Machine-learning estimates, not calculations

Compound & Method & Remark & Ideal work of separation [J/m2] \\
\hline
pyrochlore Bi$_2$Ru$_2$O$_7$(111) covered by trigonal IrGe$_4$(0001) & ML-estimated r2SCAN+rVV10 & - & 2.04 \\
rhombohedral RbTmS$_2$(10-14) covered by face-centered cubic Ag(100) & ML-estimated r2SCAN+rVV10 & this method failed a lab check: work of separation & 0.91 \\
CuAu-type NbIr(100) covered by antifluorite Rh$_2$P(110) & ML-estimated r2SCAN+rVV10 & - & 4.6 \\
monoclinic HfO$_2$(10-1) covered by orthorhombic TaNi$_3$(100) & ML-estimated r2SCAN+rVV10 & this method failed a lab check: work of separation & 2.07 \\
Im-3m Nb(110) on Pbca ZnAs(010) & ML-estimated r2SCAN+rVV10 & this method failed a lab check: work of separation & 2.53 \\
P63/mmc La(0001) on Fm-3m Li2O(111) & ML-estimated r2SCAN+rVV10 & this method failed a lab check: work of separation & 0.48 \\
rhombohedral Sb$_2$Te$_2$Se(0001) covered by L21 Co$_2$MnSn(100) & ML-estimated r2SCAN+rVV10 & this method failed a lab check: work of separation & 1.78 \\
cubic Ge(110) covered by hexagonal MoN(10-10) & ML-estimated r2SCAN+rVV10 & this method failed a lab check: work of separation & 2.33 \\
orthorhombic Ca$_2$Sn(100) covered by hexagonal Nb$_3$S$_4$(10-10) & ML-estimated r2SCAN+rVV10 & this method failed a lab check: work of separation & 1.76 \\
face-centered cubic Ac(110) covered by hexagonal Pd$_2$Ge(10-10) & ML-estimated r2SCAN+rVV10 & - & 2.97 \\
cubic KZnF$_3$(100) covered by cubic RbCl(100) & ML-estimated r2SCAN+rVV10 & - & 0.41 \\
hexagonal BeO(0001)A covered by hexagonal ZrNi$_3$(0001) & ML-estimated r2SCAN+rVV10 & this method failed a lab check: work of separation & 1.88 \\
trigonal SrMg$_2$Sb$_2$(10-11) covered by body-centered cubic Nb(110) & ML-estimated r2SCAN+rVV10 & this method failed a lab check: work of separation & 1.47 \\
hexagonal Sr(10-11) covered by tetragonal Ba$_2$Nb$_5$O$_9$(001) & ML-estimated r2SCAN+rVV10 & - & 2.1 \\
hexagonal AuSn(10-10) covered by trigonal Co$_2$AlSi$_2$(0001) & ML-estimated r2SCAN+rVV10 & - & 1.81 \\
tetragonal PdHg(111) covered by orthorhombic PtGe$_2$(110) & ML-estimated r2SCAN+rVV10 & - & 2.31 \\
tetragonal Ta$_3$B$_2$(110) covered by orthorhombic Ag$_3$Sn(001) & ML-estimated r2SCAN+rVV10 & - & 3 \\
B2 HoHg(111) covered by hexagonal NbB$_2$(0001) & ML-estimated r2SCAN+rVV10 & - & 3.52 \\
bcc Cr(100) covered by pyrite CuS$_2$(100) & ML-estimated r2SCAN+rVV10 & - & 4.35 \\
tetragonal SnF$_4$(001) covered by cubic VH$_2$(110) & ML-estimated r2SCAN+rVV10 & this method failed a lab check: work of separation & 1.74 \\
trigonal MgBr$_2$(0001) covered by cubic V$_3$Si(100) & ML-estimated r2SCAN+rVV10 & this method failed a lab check: work of separation & 0.46 \\
tetragonal SnO(001) covered by pyrochlore Bi$_2$Ir$_2$O$_7$(100) & ML-estimated r2SCAN+rVV10 & this method failed a lab check: work of separation & 0.61 \\
t-ZrO$_2$(001) covered by hexagonal Tb(0001) & ML-estimated r2SCAN+rVV10 & this method failed a lab check: work of separation & 2.2 \\
β-BaCu$_4$S$_3$(021) covered by cubic NiMnSb(110) & ML-estimated r2SCAN+rVV10 & this method failed a lab check: work of separation & 1.43 \\
P6/mmm YGa2(10-11) on Cmcm DyCl3(021) & ML-estimated r2SCAN+rVV10 & this method failed a lab check: work of separation & 0.6 \\
cubic V$_3$Ge(100) covered by antifluorite Ir$_2$P(111) & ML-estimated r2SCAN+rVV10 & - & 4.65 \\
face-centered cubic Ag(110) covered by tetragonal Co$_2$B(101) & ML-estimated r2SCAN+rVV10 & - & 2.44 \\
face-centered cubic Rh(111) covered by tetragonal Ti$_5$Se$_4$(110) & ML-estimated r2SCAN+rVV10 & - & 2.55 \\
orthorhombic Ru$_5$Si$_3$(100) covered by face-centered cubic Pd(100) & ML-estimated r2SCAN+rVV10 & - & 4.12 \\
trigonal MgBr$_2$(0001) covered by face-centered cubic Rh(110) & ML-estimated r2SCAN+rVV10 & this method failed a lab check: work of separation & 0.48 \\
hexagonal TaB$_2$(10-11) covered by ε-Ni$_3$N(10-11) & ML-estimated r2SCAN+rVV10 & - & 4.61 \\
pyrochlore Bi$_2$Ru$_2$O$_7$(100) covered by trigonal TiSe$_2$(0001) & ML-estimated r2SCAN+rVV10 & - & 0.61 \\